Machine-learning estimates, not calculations

Q: What does ML-estimated HSE give for a Na–Ni defect pair (Na_i–Ni_Al) in α-alumina?
A: The binding energy (positive if they attract) (Ni_Al(-2) + Na_i(+1) → Ni_Al–Na_i(-1)) is 1.54 eV.

Q: What does surrogate HSE give for a N–Mn defect pair (N_B–Mn_B) in h-boron nitride?
A: The binding energy (positive if they attract) (Fermi level at mid-gap) is 1.67 eV.